Estimated by a model fitted to DFT

- β-Ga2O3 (space group C2/m), Fe on Ga's site next to Y on Ga's site: estimated HSE binding energy (positive if they attract) (Fe_Ga(0) + Y_Ga(0) → Fe_Ga–Y_Ga(0)) 0.06 eV
- polar orthorhombic hafnium oxide (space group No. 29), aluminum replacing hafnium complexed with lithium replacing hafnium: ML-predicted HSE binding energy (positive if they attract) (between neutral defects) 1.37 eV
- Si2N2O (space group Cmc21), interstitial Mn next to interstitial Ni: ML-HSE binding energy (positive if they attract) (between neutral defects) 0.75 eV
- GaN (gallium nitride), aluminum replacing gallium complexed with lanthanum replacing gallium: ML-estimated HSE binding energy (positive if they attract) (Al_Ga(0) + La_Ga(+1) → Al_Ga–La_Ga(+1)) 0.1 eV
- Si (silicon), iodine–vacancy pair: surrogate HSE binding energy (positive if they attract) (I_Si(+1) + v_Si(-1) → I_Si–v_Si(0)) 3.39 eV
- 2H-molybdenum disulfide, strontium replacing molybdenum complexed with tungsten replacing molybdenum: ML-estimated HSE binding energy (positive if they attract) (Fermi level at the conduction band's bottom) -0.01 eV
- low quartz (silica), sodium replacing silicon complexed with tin replacing silicon: estimated HSE binding energy (positive if they attract) (Na_Si(-1) + Sn_Si(0) → Na_Si–Sn_Si(-1)) 1.01 eV
- ZnO (zinc oxide), nitrogen replacing oxygen complexed with a native oxygen interstitial: ML-estimated HSE binding energy (positive if they attract) (N_O(0) + O_i(+1) → N_O–O_i(+1)) 1.39 eV